Crystal & Symmetry & System & Functional & Result \\
\hline
La2Na2O12TiV3 & #155 & for T = 300 K & ML-DFT-r2SCAN & κ_lat without phonon-isotope scattering 3.2 W/mK \\
Ca3LiN5Sn2 & #15 & - & ML-DFT-r2SCAN & κL (avg., isotopically pure, 300 K, r2SCAN-BTE) 2.6 W/mK \\
As2SiSr & #15 & for T = 300 K & ML-r²SCAN+rVV10 & κ_lat without phonon-isotope scattering 1.4 W/mK \\
TiTeF8 & I-4 & at 300 K & ML-r²SCAN+rVV10 & κ_lat without phonon-isotope scattering 0.9 W/mK \\
Bi2Ge2S5 & #62 & for T = 300 K & ML-DFT-r2SCAN & κ_lat without phonon-isotope scattering 1.3 W/mK \\
ordered CsScSi0.5Ge0.5S4 & #14 & - & ML-r²SCAN+rVV10 & κL (avg., isotopically pure, 300 K, r2SCAN-BTE) 0.8 W/mK \\
Ga5O14SnY3 & #2 & for T = 300 K & ML-r²SCAN+U & κ_lat without phonon-isotope scattering 3.1 W/mK \\
BrFMg10Sb6 & #140 & for T = 300 K & ML-r²SCAN+rVV10 & κ_lat without phonon-isotope scattering 0.9 W/mK \\